1. ZnIn2SiAs4 (I-42m): ML-r2SCAN and r2SCAN+rVV10 static dielectric constant κ 14.2
2. Y2Pt2O5 (Pna21): ML-r2SCAN and HSE06 static dielectric constant κ 14.1
3. La3TiAlGeO9 (P21/c): ML-r2SCAN and HSE06 static dielectric constant κ 31.9
4. Ag2Cr3Zr4Si3O24 (P1): ML-DFT-r2SCAN static dielectric constant κ 10.9
5. Hg2SiTe4 (I-42m): ML-DFT-r2SCAN static dielectric constant κ 17.0
6. MgSc2HfO6 (R3): ML-r2SCANh static dielectric constant κ 16.0
7. SrFe2S4 (Pnma): ML-DFT-r2SCAN static dielectric constant κ 20.3
8. CaMn2O(PO4)2 (C2): ML-r2SCAN+U and HSE06 static dielectric constant κ 9.2
9. K3Sb (Fm-3m): ML-DFT-r2SCAN static dielectric constant κ 16.7
10. LaSc2N3 (Cmc21): ML-DFT-r2SCAN static dielectric constant κ 21.8
11. Sc2Ti3N6 (C2/m): ML-DFT-r2SCAN static dielectric constant κ 172
12. CaAg2GeS4 (P3m1): ML-DFT-r2SCAN static dielectric constant κ 10.5
13. Mg3P4 (Fdd2): ML-r2SCAN and r2SCAN+rVV10 static dielectric constant κ 14.8
14. Sr2LaCl7 (P3m1): ML-DFT-r2SCAN static dielectric constant κ 9.6
15. NiZr(BO3)2 (R-3): ML-r2SCAN+U and HSE06 static dielectric constant κ 11.8
16. Mn2SiO4 (Pm): ML-r2SCAN+U, with HSE06's ε∞ static dielectric constant κ 9.8